Calculated results with some random noise added

Q: What does approximate HSE06 give for the chlorine-arsenic pair (Cl_C–As_Si) in 4H-SiC in P6_3mc, No. 186?
A: The binding energy (positive if they attract) (As_Si(+1) + Cl_C(+1) → As_Si–Cl_C(+2)) is 0.8 eV.

Q: What does approximate HSE06 give for the scandium-nitrogen pair (Sc_Hf–N_O) in baddeleyite-type HfO2 (remark: N_O–Sc_Hf(+3) has rearranged away from the named sites)?
A: The binding energy (positive if they attract) (N_O(+4) + Sc_Hf(-1) → N_O–Sc_Hf(+3)) is 1.65 eV.